K2CuMnS4 [Fddd], (117) surface, from the bulk band edges | ML-r²SCAN | ionization potential: 4.69 eV
GaLiRb$_{2}$Cl$_{6}$ [Fm-3m], (1 1 1) surface | ML-r²SCAN | ionization potential: 6.55 eV